Estimates, from a fitted model

For each compound: ML-estimated band gap [eV]; ML-estimated thermal conductivity [W/(m K)]
S0.48Se0.52Br4 (P31c), 2.2 0.64
GdV2NdO8, 3.5 6.0
PtSr2O2Br2, 1.5 2.08
Cu2ZnSn0.6Si0.4S4, 1.9 2.26
Ni2GeSe4, 0.67 2.70
Bi4HgCs2S8, 1.4 0.439
Pb0.08Ni0.32Ca0.3Sr0.3MoO4, 2.6 1.83
BiI0.21Br0.79, 0.23 0.61
Ga2Ag2GeS6, 2.7 0.70
LiLaS1.9O0.1, 3.2 1.69
CsHgC2.7Br0.3S3N3, 3.5 0.88
RbDy1.9Ho0.1CuO4, 3.1 1.69
HgCl1.94F0.06, 4.2 0.489
BC3I2 (P21/c), 3.1 4.59
LiScMo2O8, 3.9 2.67
In0.91Al0.09As, 0.61 8.2
HTa4Ag11O16, 2.3 1.01
PbBiAlTb4S10, 1.8 0.70
Mg0.97Al1.9602Ga0.0198O4, 7.9 13.6
Te0.56Se0.44, 0.9 1.48
Mn2SrBr6, 4.5 1.06
Te2P2Se9, 1.6 0.99
Ga4EuCl2, 1.5 5.3
K3Ta3Fe2O12 (P-62m), 2.4 2.68
Pt2La2O7 (Fd-3m), 1.6 5.3
Dy3Al0.45Ga0.05SiS7, 2.6 1.09
Cd0.96Zn0.04S, 2.5 8.5
Nb2NaSbO8, 3.5 2.45
Cu2Mg0.06Cd0.94SnS4, 1.4 2.95
BiBa3O7, 2.1 1.22
Zn4Co3EuO12, 0.9 3.71
Ca2Sn0.95Ge0.05S4 (Pnma), 2.4 1.95